Properties predicted by machine learning.

compound & symmetry & theory & result \\
\hline
CaSnO3 & I4/m & ML-PBEsol+U & high-frequency dielectric constant 3.63 \\
Ba6PdS5 & C2/m & ML-DFT-HSE06 & high-frequency dielectric constant 5.04 \\
Tl2U3O8(IO3)4 & P-1 & ML-DFT-r2SCAN & high-frequency dielectric constant 3.94 \\
Bi2MgSnO6 & P2_1/c & ML-DFT-r2SCAN & high-frequency dielectric constant 5.48 \\
Be2SnSiP4 & I-4 & ML-DFT-HSE06 & high-frequency dielectric constant 9.0 \\
Sr2Mg3S5 & P-1 & ML-DFT-r2SCAN & high-frequency dielectric constant 4.63 \\
K2LiVO4 & Cmc2_1 & ML-DFT-HSE06 & high-frequency dielectric constant 2.62 \\
HgAl4O7 & C2/c & ML-DFT-HSE06 & high-frequency dielectric constant 2.99 \\
BaAu2SiSe4 & I222 & ML-r2SCAN and r2SCAN+rVV10 & high-frequency dielectric constant 6.86 \\
C8H7NO3 & Pc & ML-DFT-r2SCAN & electronic contribution to the dielectric constant from r2SCAN 2.95 \\
Ba3ThSe7 & Imm2 & ML-DFT-r2SCAN & high-frequency dielectric constant 5.90 \\
SrNb2V2O11 & R-3m & ML-DFT-HSE06 & high-frequency dielectric constant 4.15 \\